Estimated by a model fitted to DFT

compound  functional  remark  work of separation [J/m²]
film of Al (001) on LiNbO3 (11−20)  estimated r2SCAN+rVV10  this method failed a lab check: a work of adhesion's change between two substrates  1.2
cubic Ti2C (100) deposited on kesterite Cu2ZnGeTe4 (001)  estimated r2SCAN+rVV10  this method failed a lab check: work of separation  2.3
film of Cd (0001) on BaO-terminated BaZrO3 (001)  estimated r2SCAN+rVV10  this method failed a lab check: a work of adhesion's change between two substrates  0.6
Pm-3m ErMg(111) on P63mc PbI2(0001)  estimated r2SCAN+rVV10  this method failed a lab check: work of separation  1.5
I-42d AgAlSe2(110) on F-43m YPtSb(110)  estimated r2SCAN+rVV10  -  1.1
film of Co (0001) on B-terminated Ta2B (001)  estimated r2SCAN+rVV10  this method has passed no lab check, and failed one on pairs that react  4.8
cubic HoTl (110) deposited on cubic NbO (110)  estimated r2SCAN+rVV10  -  2.4
Fm-3m PbSe(111) on P63/m AcCl3(10-10)  estimated r2SCAN+rVV10  -  0.3